Q: What does ML-r2SCAN give for a neutral S vacancy in Li2GeS3 (Cc) (S-rich)?
A: The formation energy E_f is 1.59 eV.

Task: estimate the ML-r2SCAN result for a neutral V_O center in RhYB2O6 (P-1) (O-rich limit).
Answer: formation energy E_f 4.60 eV

Task: estimate the ML-r2SCAN result for a neutral La vacancy in La2ScZnO (P4/mmm) (La-rich).
Answer: formation energy E_f 1.68 eV

Q: What does ML-r2SCAN give for a neutral V_Ta center in Rh3Ta (Pm-3m) (Ta-rich limit)?
A: The formation energy E_f is 4.68 eV.

Task: estimate the ML-r2SCAN result for a neutral V_Nb center in NbZrN (P4/nmm) (Nb-rich limit).
Answer: formation energy E_f 2.60 eV

Task: estimate the ML-r2SCAN result for a neutral V_Pd center in PdTi4Sc2Mg (Pmm2) (Pd-rich limit).
Answer: formation energy E_f 3.14 eV

Task: estimate the ML-r2SCANh result for a neutral V_N center in aluminum nitride (P63/mmc) (N-rich limit).
Answer: formation energy E_f 6.01 eV

Task: estimate the ML-HSE06 result for a neutral V_O center in FeGaAl2Lu3Cl3O7 (P-6m2) (O-rich limit).
Answer: formation energy E_f 5.95 eV

Task: estimate the ML-r2SCAN result for a neutral V_Ni center in Pt3NiW2 (Pma2) (Ni-rich limit).
Answer: formation energy E_f 1.84 eV

Task: estimate the ML-r2SCAN+U result for a neutral V_O center in manganese(II) titanate (R-3) (O-rich limit).
Answer: formation energy E_f 6.03 eV

Task: estimate the ML-r2SCAN result for a neutral V_N center in S2Zr5N3 (R-3m) (N-rich limit).
Answer: formation energy E_f 3.35 eV

Q: What does ML-r2SCAN give for a neutral V_O center in Al15FeO24 (R3) (O-rich limit)?
A: The formation energy E_f is 5.50 eV.

Task: estimate the ML-r2SCAN result for a neutral V_La center in CdLa (C2/m) (La-rich limit).
Answer: formation energy E_f 1.72 eV

Task: estimate the ML-r2SCAN result for a neutral V_N center in InTiYN (P-3m1) (N-rich limit).
Answer: formation energy E_f 4.83 eV

Q: What does ML-r2SCAN give for a neutral Co vacancy in La6MgCo2 (Immm) (Co-rich)?
A: The formation energy E_f is 0.28 eV.

Q: What does ML-r2SCAN+rVV10 give for a neutral As vacancy in CaPtAs (P213) (As-rich)?
A: The formation energy E_f is 2.86 eV.

Task: estimate the ML-r2SCAN result for a neutral V_O center in pyrochlore thulium stannate (O-rich limit).
Answer: formation energy E_f 4.39 eV

Task: estimate the ML-r2SCAN+rVV10 result for a neutral B vacancy in B4SbAs3 (P-43m) (B-rich).
Answer: formation energy E_f 1.96 eV

Q: What does ML-r2SCAN give for a neutral V_Ni center in Ni20Mg3Sb6 (Fm-3m) (Ni-rich limit)?
A: The formation energy E_f is -0.14 eV.

Task: estimate the ML-r2SCAN+rVV10 result for a neutral V_Pr center in AlPrSe (P4/nmm) (Pr-rich limit).
Answer: formation energy E_f 3.19 eV

Task: estimate the ML-r2SCAN result for a neutral V_N center in Hf5BN3 (R-3m) (N-rich limit).
Answer: formation energy E_f 3.86 eV

Task: estimate the ML-r2SCAN result for a neutral V_O center in Ca2HgO3 (P-3m1) (O-rich limit).
Answer: formation energy E_f 2.91 eV

Task: estimate the ML-r2SCAN result for a neutral V_Cu center in Al16Cu (Cmcm) (Cu-rich limit).
Answer: formation energy E_f 0.83 eV

Q: What does ML-r2SCAN give for a neutral V_S center in Ba4P6N12S (I-43m) (S-rich limit)?
A: The formation energy E_f is 4.57 eV.